Every entry in this file is a machine-learned estimate of what the listed functional would return, not a calculated or measured result. Some random noise has been added.

Result for InGaAs2 containing an interstitial Sc atom and Zr at a site normally held by In as nearest neighbours, ML-estimated HSE06 level, defect-pair binding energy (all species neutral, positive for attraction): 0.2 eV.
For Cd on the W sublattice and an adsorbed W atom side by side in monolayer WS2, we find the ML-estimated HSE06 pair binding energy (energy of the isolated neutral defects minus that of the neutral pair) to be about 6.0 eV.
Turning to the 1NN complex of interstitial Cu with S on the O sublattice in SnO2 (P42/mnm), the ML-estimated HSE06 pair binding strength (energy by which the neutral pair lies below its separate neutral constituents) amounts to about 0.2 eV.
The short answer is that the ML-estimated HSE06 defect-pair binding energy (all species neutral, positive for attraction) for the nearest-neighbour configuration of As substituting for N and B at an interstitial site in wurtzite GaN is about 0.2 eV.
Entry for a pair of adjacent defects in zinc-blende CdTe comprising an extra Mn atom between lattice sites and a single Zn interstitial: ML-estimated HSE06 neutral-state binding energy = about 1.8 eV.
Estimated association energy (energy released on pairing, with all species neutral) for InGaAs2 with substitutional S on the As site sitting right next to interstitial Zr (ML-estimated HSE06): 0.4 eV.
The short answer is that the ML-estimated HSE06 association energy (energy released on pairing, with all species neutral) for 4H-SiC containing a single H interstitial and an extra S atom between lattice sites as nearest neighbours is 2.5 eV.
For interstitial O in the first coordination shell of the Cu interstitial in La2O3 (P-3m1), the ML-estimated HSE06 pairing energy (isolated neutral defects minus neutral pair, positive if bound) is 3.5 eV.
Checked the ML-estimated HSE06 pair binding energy (neutral charge states, negative if unbound) for the nearest-neighbour pair of substitutional Se on the O site and the V_Mg defect in rock-salt MgO and got 0.81 eV.
We consider bulk 2H-MoS2 with the S monovacancy sitting right next to a single Zn atom replacing Mo, for which the ML-estimated HSE06 binding energy (energy released when two neutral defects form a neutral pair) is 1.9 eV.
Estimated pair dissociation energy (energy needed to split the neutral pair into isolated neutral defects) for interstitial Zr and a single Pd atom replacing Mo on neighbouring sites in bulk 2H-MoS2 (ML-estimated HSE06): 1.8 eV.
As for a single Te atom replacing S with O at a site normally held by S as its nearest neighbour in bulk 2H-WS2, the defect binding energy (pair and separate parts all uncharged, positive means bound) with ML-estimated HSE06 comes out at about 0.71 eV.
The ML-estimated HSE06 functional places the pair dissociation energy (energy needed to split the neutral pair into isolated neutral defects) for a vacant C site paired with Zn substituting for Si at nearest-neighbour distance in 3C-SiC at about 3.7 eV.
Density functional theory with ML-estimated HSE06 puts the neutral-pair binding energy for Hf at an interstitial site as a nearest neighbour of an interstitial Ag atom in MgO at 3.8 eV.
As for a vacancy on the Zn sublattice next to the Pt_i defect in crystalline InGaZnO4, with Ga and Zn ordered in rows, the pair binding strength (energy by which the neutral pair lies below its separate neutral constituents) with ML-estimated HSE06 comes out at 5.9 eV.
For the neutral-state binding energy of a single Hf interstitial as a nearest neighbour of a single Sc interstitial in BN (P63/mmc), ML-estimated HSE06 yields 2.1 eV.
The short answer is that the ML-estimated HSE06 neutral-pair binding energy (positive when the pair is more stable than its separate neutral parts) for substitutional Sr on the Zr site and Te at a site normally held by O on neighbouring sites in ZrO2 (P21/c) is about 1.6 eV.
For an extra H atom between lattice sites and the Ta_W substitutional defect in adjacent positions in the WS2 (P63/mmc) lattice, ML-estimated HSE06 gives the defect binding energy (pair and separate parts all uncharged, positive means bound) as about 1.6 eV.
